Estimates, from a fitted model

For each compound: ML-estimated elastic constant C12 [GPa]; ML-estimated formation enthalpy [eV atom⁻¹]; ML-estimated bulk modulus [GPa]; ML-estimated melting temperature T_m [K]; ML-estimated thermal conductivity [W/(m K)]
Co2Ni3 | 130, -0.03, 190, 1657, 141
La₂O₂.₇₄₆S₀.₂ | 90, -3.76, 110, 2297, 3.38
BeNiO2 | 130, -2.11, 190, 2213, 20.6
Mo3P2O9 | 74, -2.14, 80, 1311, 5.6
CsCa₃Cl₇ | 12, -2.69, 21, 1051, 1.20
Ba₄Eu₂V₄As₂S₁₉ | 24, -1.46, 37, 1281, 0.82
Mo₅SnC₂ | 160, -0.09, 250, 2125, 18.9
KNaSe₀.₀₃S₀.₉₇O₄ | 26, -2.07, 36, 1023, 1.49